Estimates for ideal, clean interfaces

ML-r2SCAN+rVV10 run on P6/mmm LaGa2(0001) on P63/mmc BaAgP(0001) (remark: this method failed a lab check: work of separation) finished: separation work = 1.09 J m-2
ML-r2SCAN+rVV10 run on Pm-3m TiIr3(100) on P21/c La2Si2O7(011) (remark: this method failed a lab check: work of separation) finished: separation work = 1.41 J m-2
ML-r2SCAN+rVV10 run on Ti(10-10) deposited on AlNbO4(001) (remark: this method failed a lab check: work of separation) finished: separation work = 1.96 J m-2
ML-r2SCAN+rVV10 run on Pm-3m LiTl(100) on Fd-3m Y2Ti2O7(100) (remark: this method failed a lab check: work of separation) finished: separation work = 1.38 J m-2
ML-r2SCAN+rVV10 run on W2C(010) deposited on CuGaSe2(101) (remark: this method failed a lab check: work of separation) finished: separation work = 2.41 J m-2
ML-r2SCAN+rVV10 run on FeNi(101) deposited on Cu(100) finished: separation work = 3.62 J m-2
ML-r2SCAN+rVV10 run on Fddd TiSi2(111) on I-42d AgAlTe2(110) (remark: this method failed a lab check: work of separation) finished: separation work = 0.69 J m-2
ML-r2SCAN+rVV10 run on P4/nmm CuMnAs(001) on I-42m Cu2CdSiTe4(103) (remark: this method failed a lab check: work of separation) finished: separation work = 1.69 J m-2
ML-r2SCAN+rVV10 run on Au(100) deposited on Y3GaO6(110) (remark: this method failed a lab check: work of separation) finished: separation work = 0.9 J m-2
ML-r2SCAN+rVV10 run on P63/mmc Ti(10-10) on C2/m As2Te3(001) (remark: this method failed a lab check: work of separation) finished: separation work = 3.62 J m-2
ML-r2SCAN+rVV10 run on Tb(0001) deposited on hexagonal BN(0001) (remark: this method failed a lab check: work of separation) finished: separation work = 0.71 J m-2
ML-r2SCAN+rVV10 run on HfB2(11-20) deposited on Pt(111) finished: separation work = 5.64 J m-2
ML-r2SCAN+rVV10 run on Pa-3 PdAs2(110) on Pm-3m YPt3(110) finished: separation work = 3.32 J m-2
ML-r2SCAN+rVV10 run on MoSe2(0001) deposited on Ca3WO6(10-1) finished: separation work = 0.39 J m-2
ML-r2SCAN+rVV10 run on NaHF2(01-12) deposited on GaAs(110) finished: separation work = 0.37 J m-2
ML-r2SCAN+rVV10 run on P42/mnm RuO2(100) on Pmmn Cu3Al(100) finished: separation work = 2.6 J m-2
ML-r2SCAN+rVV10 run on Nb5Te4(100) deposited on ZrW2(110) finished: separation work = 2.07 J m-2
ML-r2SCAN+rVV10 run on RuAl(110) deposited on KErTe2(10-11) (remark: this method failed a lab check: work of separation) finished: separation work = 0.92 J m-2
ML-r2SCAN+rVV10 run on ZrH2(101) deposited on Pd3Sn(100) finished: separation work = 3.19 J m-2
ML-r2SCAN+rVV10 run on TiN(100) deposited on CuRhO2(10-11) (remark: this method failed a lab check: work of separation) finished: separation work = 2.3 J m-2
ML-r2SCAN+rVV10 run on SrMg(111) deposited on V2C(010) finished: separation work = 2.63 J m-2
ML-r2SCAN+rVV10 run on Nb6C5(11-1) deposited on La2Zr2O7(110) (remark: this method failed a lab check: work of separation) finished: separation work = 1.3 J m-2
ML-r2SCAN+rVV10 run on Pt(111) deposited on Cu2SiS3(010) (remark: this method failed a lab check: work of separation) finished: separation work = 2.13 J m-2
ML-r2SCAN+rVV10 run on Pm-3m SmRh(111) on P6422 TaSi2(0001) finished: separation work = 3.94 J m-2